Estimates, from a fitted model

ML-estimated band gap [electron volts]:
Gd10S14O | 2.7
PSe0.8S0.2 | 2.3
KCa2Nb2.7Ta0.3O10 | 3.6
InMnC4 | 1.8
Y3HfGaS8 | 2.2
Ge0.4O0.6 | 3.7
CsSe2N3O12 | 4.0
CrAsS4 | 1.2
Ag3Ga0.03Sb0.97S3 | 1.9
LiTa0.9Nb0.1O3 | 4.3
Sn3PN4F3 | 2.8
Dy2Rb2S10Ti3 | 1.2
Fe1.4B0.6O3 | 2.3
Pm-3m NaSnHBr2 | 3.1
Sc6Sb9H6N23 | 2.3
Li0.3Ni0.7O | 1.2
Cs9Bi13O24 | 2.9
Eu3AlSb3 | 0.55
Cu1.23Al0.77Se1.9 | 2.1
K4Ti3S14 | 1.9
Mn2.26Sr0.74WSe6 | 1.3
Ag3PbSb2.95Bi0.05S7 | 1.4
SnTl2Ag2S4 | 1.9
Cd2SnS4 | 2.2